Machine-learning estimates for real and hypothetical materials (not calculations):

Calculations on a-Ge11As6Sb30Se53 (at.%) with an ML model of a learned potential yield a ρ of 4.94 g/cm3.

Calculations on a-TiO2–Sc2O3–SiO2 (79.8 mol% TiO2, 9.3 mol% Sc2O3, 10.9 mol% SiO2) with an ML model of a learned potential yield a ρ of 4.05 g/cm3.

With an ML model of a learned potential, we obtain for amorphous Mg51Al29Sc20 oxide a ρ of 3.17 g/cm3.

With an ML model of a learned potential, we obtain for a-As20Se7S73 (at.%) a ρ of 2.61 g/cm3.

Calculations on a-Al2O3–MgO–SiO2 (22.7 mol% Al2O3, 44.2 mol% MgO, 33.1 mol% SiO2) with an ML model of a learned potential yield a ρ of 2.71 g/cm3.

Calculations on a-Si5Te44Se51 (at.%) with an ML model of a learned potential yield a ρ of 4.81 g/cm3.

Calculations on a-SiO2–Al2O3–La2O3 (78.8 mol% SiO2, 10.9 mol% Al2O3, 10.3 mol% La2O3) with an ML model of a learned potential yield a ρ of 3.03 g/cm3.

Calculations on a-Ga12Te76Se12 (at.%) with an ML model of a learned potential yield a ρ of 5.49 g/cm3.